Output of a DFT surrogate for possibly hypothetical materials

When C12H12HgI2S2 (space group #2) is calculated with ML-r²SCAN, the r2SCAN gap without the coupling is 2.69 eV.
When CrAu14Sn (space group #38) is calculated with ML-r²SCAN, the absorption of a small sphere in water (400 to 700 nm) is 23.4 μm²/μm³.
We ran ML-r²SCAN on TaCr4O (space group #216) and found that its reflectance (550 nm) is 61.5 %.
We ran ML-r²SCAN shifted to the HSE06 gap+SOC on K2ZrIn4Sb2Cl16 (space group P41) and found that its refractive index at 589 nm (across c) is 2.20.
When Sc9Tl3Bi4O24 (space group #6) is calculated with ML-r²SCAN, the r2SCAN gap without the coupling is 2.04 eV.
When Si2H8Li2N8O8 (space group #15) is calculated with ML-r²SCAN+rVV10 shifted to the HSE06 gap, the birefringence at long wavelengths is 0.37.
When Cs4OAt2 (space group I4/mmm) is calculated with ML-HSE06, the estimated least direct gap with spin-orbit coupling is 1.78 eV.
When Na2TlBr3 (space group #71) is calculated with ML-r²SCAN+rVV10, the electron density of states mass is 1.25 m_e.
When BaPdIrSb2 (space group #129) is calculated with ML-r²SCAN+rVV10, the universal anisotropy index is 0.30.
When CaCu2ZrO4 (space group #57) is calculated with ML-r²SCAN, the electron polaron mass is 1.38 m_e.
When TaPd2Au (space group #123) is calculated with ML-r²SCAN, the hydrostatic bulk modulus is 195 GPa.
We ran ML-r²SCAN+rVV10 on CsRbSc2USe6 (space group #12) and found that its distance to the next conduction band of its spin is 0.08 eV.